# Output of a DFT surrogate for real and hypothetical materials (not first-principles results)

formula; symmetry; system; theory; remark; result
Sr2VOH6; C2/c; -; ML-r2SCAN+U; -; formation energy -0.96 eV atom⁻¹
Co₈Ni₂₃In; P4/mmm; (114)-oriented surface; ML-r²SCAN; -; vacuum work function 4.93 eV
CH2O2·HF; Pnma; -; ML-r2SCAN+rVV10; -; formation energy -1.12 eV atom⁻¹
Ba₂Ca₂Bi₂S; I4/mmm; -; ML-HSE06; -; ε_inf 9.2
ScGa₇Te₉Se₂; P1̄; -; ML-r2SCAN+rVV10; without LO-TO splitting; highest optical phonon frequency at Γ 279 cm^-1
Ni3Ga2TiO8; R-3m; -; ML-r²SCAN; -; lattice contribution to the thermal conductivity at 300 K (directional average, single isotope per element, r2SCAN + BTE) 23.2 W/m-K
interface of Sr₀.₅Ca₀.₅TiO₃ with K₀.₅Ag₀.₅Ta₀.₂₅Nb₀.₇₅O₃ grown on Ba₀.₅Pb₀.₅TiO₃(001); -; -; an ML model of a dielectric-dependent hybrid+SOC; this method failed a lab check; conduction-band offset (K₀.₅Ag₀.₅Ta₀.₂₅Nb₀.₇₅O₃ minus Sr₀.₅Ca₀.₅TiO₃) -0.61 eV
Rh(111) contact to ML HfS₂; -; -; ML-r2SCAN+rVV10; -; ideal work of separation (unrelaxed) 1.64 J m⁻²
Sr₂Cu(BO₃)₂; C2/m; -; ML-HSE06; -; ε_inf 3.09
TaNb₂TeIBr₃F₃; Cm; -; ML-r²SCAN; -; ion-clamped dielectric constant (r²SCAN) 5.65
interface of In₀.₃₁₂₅Ga₀.₆₈₇₅As₀.₇₅P₀.₂₅ with AlGaAs (Al fraction 0.75) grown on Ge(110); -; -; ML-HSE06+SOC; this method failed a lab check; conduction-band offset (Al₀.₇₅Ga₀.₂₅As minus In₀.₃₁₂₅Ga₀.₆₈₇₅As₀.₇₅P₀.₂₅) 0.32 eV
F-43m GaAs(110) on Fm-3m SrSe(100); -; -; ML-r2SCAN+rVV10; this method failed a lab check; work of interfacial separation 0.31 J m⁻²